Compound & Theory & Remark & Result \\
\hline
junction between MgS₀.₈₁₂₅Te₀.₁₈₇₅ and InAs₀.₆₈₇₅P₀.₃₁₂₅ on InP(001) & ML-HSE06 + SOC & this method failed a lab check & valence band offset of MgS₀.₈₁₂₅Te₀.₁₈₇₅ with respect to InAs₀.₆₈₇₅P₀.₃₁₂₅ -1.3 eV \\
junction between In₀.₆₈₇₅Al₀.₁₂₅Ga₀.₁₈₇₅As and In₀.₄₃₇₅Ga₀.₅₆₂₅As₀.₇₅Sb₀.₂₅ on In₀.₆₂₅Al₀.₃₇₅P(110) & ML-HSE06 + SOC & this method failed a lab check & valence band offset of In₀.₆₈₇₅Al₀.₁₂₅Ga₀.₁₈₇₅As with respect to In₀.₄₃₇₅Ga₀.₅₆₂₅As₀.₇₅Sb₀.₂₅ -0.4 eV \\
Zn0.5625Cd0.4375Se/InP on GaAs(001) & ML-HSE06 + SOC & this method failed a lab check & valence band offset of Zn₀.₅₆₂₅Cd₀.₄₃₇₅Se with respect to InP -0.4 eV \\
Si0.03125Ge0.96875/In0.125Ga0.875P on Cd0.625Mg0.375S(110) & ML-HSE06 + SOC & this method failed a lab check & valence band offset of Si₀.₀₃₁₂₅Ge₀.₉₆₈₇₅ with respect to In₀.₁₂₅Ga₀.₈₇₅P 0.9 eV \\
In0.875Al0.125As/In0.3125Al0.6875As on In0.49Ga0.51As(001) & ML-HSE06 + SOC & this method failed a lab check & valence band offset of In₀.₈₇₅Al₀.₁₂₅As with respect to In₀.₃₁₂₅Al₀.₆₈₇₅As 0.4 eV \\
junction between InP₀.₄₃₇₅Sb₀.₅₆₂₅ and Zn₀.₄₃₇₅Cd₀.₅Mg₀.₀₆₂₅Se on In₀.₈₇₅Ga₀.₁₂₅As(110) & ML-HSE06 + SOC & this method failed a lab check & valence band offset of InP₀.₄₃₇₅Sb₀.₅₆₂₅ with respect to Zn₀.₄₃₇₅Cd₀.₅Mg₀.₀₆₂₅Se 1.4 eV \\
junction between AlAs₀.₀₆₂₅P₀.₆₈₇₅Sb₀.₂₅ and Ge₀.₉₆₈₇₅Sn₀.₀₃₁₂₅ on Si(001) & ML-HSE06 + SOC & this method failed a lab check & valence band offset of AlAs₀.₀₆₂₅P₀.₆₈₇₅Sb₀.₂₅ with respect to Ge₀.₉₆₈₇₅Sn₀.₀₃₁₂₅ -1.0 eV \\
Cd0.875Mg0.125S0.8125Se0.1875/ZnTe on ZnTe(001) & ML-HSE06 + SOC & this method failed a lab check & valence band offset of Cd₀.₈₇₅Mg₀.₁₂₅S₀.₈₁₂₅Se₀.₁₈₇₅ with respect to ZnTe -1.2 eV \\
junction between In₀.₀₆₂₅Al₀.₉₃₇₅As₀.₃₁₂₅P₀.₆₈₇₅ and GaAs on InAs₀.₃₁₂₅P₀.₆₈₇₅(001) & ML-HSE06 + SOC & this method failed a lab check & valence band offset of In₀.₀₆₂₅Al₀.₉₃₇₅As₀.₃₁₂₅P₀.₆₈₇₅ with respect to GaAs -0.7 eV \\
In0.5Ga0.5P/Al0.125Ga0.875As on InP(001) & ML-HSE06 + SOC & this method failed a lab check & valence band offset of In₀.₅Ga₀.₅P with respect to Al₀.₁₂₅Ga₀.₈₇₅As -0.4 eV \\
In0.5Ga0.5P/Al0.5Ga0.5As on AlP(001) & ML-HSE06 + SOC & this method failed a lab check & valence band offset of In₀.₅Ga₀.₅P with respect to Al₀.₅Ga₀.₅As -0.2 eV \\
AlAs0.1875Sb0.8125/In0.6875Al0.3125As on GaSb(001) & ML-HSE06 + SOC & this method failed a lab check & valence band offset of AlAs₀.₁₈₇₅Sb₀.₈₁₂₅ with respect to In₀.₆₈₇₅Al₀.₃₁₂₅As 0.2 eV \\
junction between GaN and Mg₀.₃₇₅Cd₀.₁₈₇₅Zn₀.₄₃₇₅O on GaN(0001) & ML-HSE06 + SOC & this method failed a lab check & valence band offset of GaN with respect to Mg₀.₃₇₅Cd₀.₁₈₇₅Zn₀.₄₃₇₅O 0.2 eV \\
Si0.4375Ge0.5625/Cu0.8125Ge0.1875 on Si0.5625Ge0.4375(001) & ML-HSE06 + SOC & this method failed a lab check & valence band offset of Si₀.₄₃₇₅Ge₀.₅₆₂₅ with respect to Cu₀.₈₁₂₅Ge₀.₁₈₇₅ 0.2 eV \\
Si0.34375Ge0.65625/Si0.15625Ge0.71875Sn0.125 on Si0.5Ge0.5(001) & ML-HSE06 + SOC & this method failed a lab check & valence band offset of Si₀.₃₄₃₇₅Ge₀.₆₅₆₂₅ with respect to Si₀.₁₅₆₂₅Ge₀.₇₁₈₇₅Sn₀.₁₂₅ -0.5 eV \\
In0.6875Al0.1875Ga0.125As/Cd0.5625Mg0.4375S on GaSb(110) & ML-HSE06 + SOC & this method failed a lab check & valence band offset of In₀.₆₈₇₅Al₀.₁₈₇₅Ga₀.₁₂₅As with respect to Cd₀.₅₆₂₅Mg₀.₄₃₇₅S 1.5 eV \\
AlAs/GaP on In0.6875Al0.3125As(001) & ML-HSE06 + SOC & this method failed a lab check & valence band offset of AlAs with respect to GaP -0.4 eV \\
junction between AlAs₀.₆₂₅P₀.₃₇₅ and In₀.₂₅Ga₀.₇₅As on GaAs(001) & ML-HSE06 + SOC & this method failed a lab check & valence band offset of AlAs₀.₆₂₅P₀.₃₇₅ with respect to In₀.₂₅Ga₀.₇₅As -0.8 eV \\
In0.625Al0.375As0.6875P0.3125/MgSe on InP(001) & ML-HSE06 + SOC & this method failed a lab check & valence band offset of In₀.₆₂₅Al₀.₃₇₅As₀.₆₈₇₅P₀.₃₁₂₅ with respect to MgSe 1.6 eV \\
junction between AlAs₀.₈₇₅Sb₀.₁₂₅ and In₀.₁₈₇₅Al₀.₈₁₂₅As on GaAs(001) & ML-HSE06 + SOC & this method failed a lab check & valence band offset of AlAs₀.₈₇₅Sb₀.₁₂₅ with respect to In₀.₁₈₇₅Al₀.₈₁₂₅As 0.1 eV \\
junction between Zn₀.₃₇₅Cd₀.₆₂₅Se and Al₀.₀₆₂₅Ga₀.₉₃₇₅As₀.₄₃₇₅Sb₀.₅₆₂₅ on GaSb(001) & ML-HSE06 + SOC & this method failed a lab check & valence band offset of Zn₀.₃₇₅Cd₀.₆₂₅Se with respect to Al₀.₀₆₂₅Ga₀.₉₃₇₅As₀.₄₃₇₅Sb₀.₅₆₂₅ -1.2 eV \\
GaAs0.5625Sb0.4375/In0.125Al0.0625Ga0.8125As0.6875Sb0.3125 on AlAs0.75Sb0.25(001) & ML-HSE06 + SOC & this method failed a lab check & valence band offset of GaAs₀.₅₆₂₅Sb₀.₄₃₇₅ with respect to In₀.₁₂₅Al₀.₀₆₂₅Ga₀.₈₁₂₅As₀.₆₈₇₅Sb₀.₃₁₂₅ 0.1 eV \\
junction between In₀.₁₂₅Al₀.₅₆₂₅Ga₀.₃₁₂₅N and In₀.₃₇₅Al₀.₆₂₅N on GaN(0001) & ML-HSE06 + SOC & this method failed a lab check & valence band offset of In₀.₁₂₅Al₀.₅₆₂₅Ga₀.₃₁₂₅N with respect to In₀.₃₇₅Al₀.₆₂₅N -0.3 eV \\
junction between Hg₀.₁₂₅Zn₀.₈₇₅Te and GaSb on AlAs₀.₃₇₅Sb₀.₆₂₅(001) & ML-HSE06 + SOC & this method failed a lab check & valence band offset of Hg₀.₁₂₅Zn₀.₈₇₅Te with respect to GaSb -0.6 eV \\
In0.25Al0.75P/In0.3125Ga0.6875As0.5P0.5 on GaAs(110) & ML-HSE06 + SOC & this method failed a lab check & valence band offset of In₀.₂₅Al₀.₇₅P with respect to In₀.₃₁₂₅Ga₀.₆₈₇₅As₀.₅P₀.₅ -0.7 eV \\
junction between In₀.₀₆₂₅Al₀.₁₂₅Ga₀.₈₁₂₅N and In₀.₂₅Al₀.₇₅N on Al₀.₁₈₇₅Ga₀.₈₁₂₅N(0001) & ML-HSE06 + SOC & this method failed a lab check & valence band offset of In₀.₀₆₂₅Al₀.₁₂₅Ga₀.₈₁₂₅N with respect to In₀.₂₅Al₀.₇₅N 0.2 eV \\
Al0.125Ga0.875As0.9375P0.0625/In0.75Ga0.25P on GaAs(110) & ML-HSE06 + SOC & this method failed a lab check & valence band offset of Al₀.₁₂₅Ga₀.₈₇₅As₀.₉₃₇₅P₀.₀₆₂₅ with respect to In₀.₇₅Ga₀.₂₅P 0.2 eV \\
junction between In₀.₁₈₇₅Ga₀.₈₁₂₅As and AlP on In₀.₅Ga₀.₅As(001) & ML-HSE06 + SOC & this method failed a lab check & valence band offset of In₀.₁₈₇₅Ga₀.₈₁₂₅As with respect to AlP 0.7 eV \\
junction between In₀.₈₇₅Ga₀.₁₂₅As and In₀.₄₃₇₅Ga₀.₅₆₂₅As₀.₁₂₅Sb₀.₈₇₅ on GaSb(001) & ML-HSE06 + SOC & this method failed a lab check & valence band offset of In₀.₈₇₅Ga₀.₁₂₅As with respect to In₀.₄₃₇₅Ga₀.₅₆₂₅As₀.₁₂₅Sb₀.₈₇₅ -0.6 eV \\
junction between Zn₀.₆₈₇₅Cd₀.₃₁₂₅S₀.₇₅Se₀.₂₅ and In₀.₃₁₂₅Al₀.₆₈₇₅As₀.₇₅Sb₀.₂₅ on InP(001) & ML-HSE06 + SOC & this method failed a lab check & valence band offset of Zn₀.₆₈₇₅Cd₀.₃₁₂₅S₀.₇₅Se₀.₂₅ with respect to In₀.₃₁₂₅Al₀.₆₈₇₅As₀.₇₅Sb₀.₂₅ -1.1 eV \\
Si0.125Ge0.875/Si0.21875Ge0.78125 on Ge(110) & ML-HSE06 + SOC & this method failed a lab check & valence band offset of Si₀.₁₂₅Ge₀.₈₇₅ with respect to Si₀.₂₁₈₇₅Ge₀.₇₈₁₂₅ 0.1 eV \\
junction between Si₀.₁₈₇₅Ge₀.₈₁₂₅ and Si₀.₁₂₅Ge₀.₈₇₅ on Si₀.₀₃₁₂₅Ge₀.₉₆₈₇₅(001) & ML-HSE06 + SOC & this method failed a lab check & valence band offset of Si₀.₁₈₇₅Ge₀.₈₁₂₅ with respect to Si₀.₁₂₅Ge₀.₈₇₅ 0.0 eV \\